# Surrogate-model predictions for real and hypothetical materials

* cubic RbCdAs (space group P213): ML-HSE06 estimated band gap 0.82 eV
* rhombohedral Bi2GeS4 (space group R3m), Bi vacancy, at the allowed chemical potentials that minimize its formation energy: ML-r2SCAN with HSE06 band edges (remark: further charges may be stable) formation energy with Fermi level in mid gap 0.53 eV
* monoclinic Rb2ScPuSe4 (space group P2/m): ML-HSE06 estimated band gap 1.99 eV
* amorphous Si–Y–O–N (31.8 at.% Si, 3.5 at.% Y, 56.3 at.% O and 8.4 at.% N): ML-r2SCAN (remark: a learned potential made the glass) formation energy -2.69 eV/atom
* body-centered cubic V, dilute limit of Sr doping: ML-r2SCAN heat of solution from its element 4.61 eV
* amorphous GeSiTeSe (atomic ratio Ge:Si:Te:Se = 26:20:19:35): an ML model of a learned potential density 4.13 g/cm³
* (001) triclinic K6ScInP4O16 surface (space group P1): ML-r2SCAN ionization potential 5.38 eV
* 1L lead iodide/titanium nitride (110) interface: ML-r2SCAN+rVV10 with HSE06 band edges (remark: this method failed a lab check) electron barrier 0.61 eV
* trigonal InGaTeO6 (space group P-31c): ML-r2SCAN static dielectric constant 11.4
* (101) monoclinic Sc5S7 surface (space group C2/m): ML-r2SCAN surface energy 0.61 J/m2
* cubic MgZn3Se4 (space group P-43m), Zn-site Cu: ML-r2SCAN with HSE06 band edges (remark: further charges may be stable) transition level above valence band (+1/0) 0.23 eV
* (010) orthorhombic Mg2CdZnS4 surface (space group Pmn21): ML-r2SCAN+rVV10 ionization potential 6.65 eV
* monoclinic Ge2Al2Te3Se (space group C2), Ge vacancy: ML-DD-RSH-CAM (remark: further charges may be stable) transition level above valence band (0/-1) 0.34 eV
* monoclinic GaNbO4 (space group C2/m): ML-HSE06 estimated band gap 5.19 eV
* La0.5Bi0.5Al0.75Sc0.25O3/Na0.5Ag0.5TaO3 on PrScO3(001): an ML model of a dielectric-dependent hybrid+SOC (remark: this method failed a lab check) electron barrier from the first layer into the second -0.43 eV
* (001) tetragonal TlLiMnS2 surface (space group I-4m2): ML-r2SCAN surface energy 0.22 J/m2
* orthorhombic Ge3SbO8 (space group Immm): ML-r2SCAN bulk modulus 223 GPa
* tetragonal SrCdF4 (space group I4/mcm): ML-r2SCAN+U electron effective mass 0.53 m_e
* trigonal YWF6 (space group P3): ML-r2SCAN estimated band gap 2.54 eV
* amorphous Nb16.6Mg7.6P7.6O68.2: ML-r2SCAN (remark: a learned potential made the glass) static dielectric constant 13.8
* monoclinic Ta6S(10-1) on a stannite Cu2CdSnTe4(001) substrate: ML-r2SCAN+rVV10 with HSE06 band edges (remark: this method failed a lab check) electron barrier 0.31 eV
* Pd5HfAl2 (space group I4/mmm), (001) surface: ML-r2SCAN surface energy 1.71 J/m2
* orthorhombic In2TaO5 (space group Immm): ML-r2SCAN+rVV10 estimated band gap 0.00 eV
* monolayer Bi2Se3 on Ag(110): ML-r2SCAN+rVV10 unrelaxed work of separation 0.84 J/m²